Properties predicted by machine learning for materials that may not exist

[ML-r2SCAN+U] Ca3MnSn2Pb6Cl24 (#136): F_vib including zero-point energy at 1000 K = -493 meV/atom
[ML-r2SCAN+U] TiRuO4 (Cm): F_vib including zero-point energy at 1000 K = -180 meV/atom
[ML-DFT-r2SCAN] Mo3Ir (Pm-3n): F_vib including zero-point energy at 1000 K = -391 meV/atom
[ML-DFT-r2SCAN] Tm2MgS4 (#62): F_vib including zero-point energy at 1000 K = -361 meV/atom
[ML-r2SCAN+rVV10] ordered Mg0.5Cd0.5Se (#115): F_vib including zero-point energy at 1000 K = -436 meV/atom
[ML-r2SCAN+U] AgFeO2 (#15): F_vib including zero-point energy at 1000 K = -278 meV/atom
[ML-r2SCAN+rVV10] Ag2CdSiSe3S (#26): F_vib including zero-point energy at 1000 K = -460 meV/atom
[ML-r2SCAN+rVV10] Fe6Sb2As3Ru4Se15 (#107): F_vib including zero-point energy at 1000 K = -383 meV/atom